Surrogate-model predictions

diamond cubic Si (Fd-3m), complex of a Li atom occupying a Si site and Sb replacing a Si atom by ML-HSE06 → binding energy (positive if they attract) (Fermi level at the valence band's top) 0.65 eV
3C-SiC, vanadium–vacancy pair moving on the Si sublattice, q = 0 by ML-estimated DFT-HSE06 → migration barrier 5.35 eV
β-Si3N4 (P63/m), complex of a vacancy left by a missing N atom and one S atom in place of a host N atom at nearest-neighbour separation by estimated HSE06 (remark: shallow levels aren't counted) → location of ε(-2/-3) above the valence band edge 5.51 eV
GaSb (F-43m), Se migration by the interstitial mechanism, zinc-blende, charge 0 by estimated r2SCAN → rate-limiting migration barrier 0.81 eV